{"formula": "orthorhombic SrCa2NbSeI7", "sg": "F222, No. 22", "xc": "ML-r²SCAN+rVV10", "heat of formation [eV per atom]": -1.53}
{"formula": "triclinic Rb12Zn3Cu8HgF36", "sg": "P-1, No. 2", "xc": "ML-r²SCAN", "heat of formation [eV per atom]": -2.47}
{"formula": "tetragonal EuFe2Si2", "sg": "I4/mmm, No. 139", "xc": "ML-r²SCAN", "remark": "without LO-TO splitting", "highest-frequency Γ mode without LO–TO splitting [cm^-1]": 364}
{"formula": "Cd(0001)/1L-ZrNCl contact", "xc": "ML-r²SCAN+rVV10", "unrelaxed work of adhesion [J/m^2]": 0.36}